Estimated by a model fitted to DFT

Task: estimate the ML-predicted HSE06 result for the La-on-Si substitution immediately neighbouring the Re_Hf substitutional defect in hafnon (HfSiO4) (remark: shallow levels aren't counted).
Answer: -3/-4 thermodynamic level (from VBM) 6.88 eV

Q: What does ML-predicted HSE06 give for P on O's site next to Ta on Hf's site in monoclinic HfO2 (remark: shallow levels aren't counted)?
A: The ε(+2/0) above the valence band maximum is 2.17 eV.

Task: estimate the ML-estimated HSE06 result for the As_Se substitutional defect with one Sc atom in place of a host Zn atom as its nearest neighbour in zinc-blende ZnSe in F-43m (remark: shallow levels aren't counted).
Answer: ε(+1/0) above the valence band maximum 0.09 eV

Task: estimate the ML-HSE06 result for interstitial N in the first coordination shell of the C-on-N substitution in wurtzite GaN in P63mc (remark: shallow levels aren't counted).
Answer: +3/+2 level, VBM-referenced 0.4 eV

Task: estimate the estimated HSE06 result for the 1NN complex of a single Zn atom replacing Si with Ge at a site normally held by Si in alpha-quartz SiO2 (remark: shallow levels aren't counted).
Answer: ε(-1/-2) referenced to the valence band edge 2.82 eV

Task: estimate the ML-estimated HSE06 result for Sn substituting for Al paired with the Al vacancy in wurtzite AlN (remark: shallow levels aren't counted).
Answer: energy of the +2/+1 transition above the valence band top 0.22 eV

Q: What does ML-estimated HSE06 give for a vacancy of O next to interstitial Co in α-Al2O3 (remark: shallow levels aren't counted)?
A: The +1/0 level, VBM-referenced is 6.19 eV.

Task: estimate the ML-predicted HSE06 result for a complex of substitutional Si on the Mo site and O at an interstitial site at nearest-neighbour separation in molybdenite (MoS2) in P63/mmc (remark: shallow levels aren't counted).
Answer: E(0/-1) − E_VBM 0.47 eV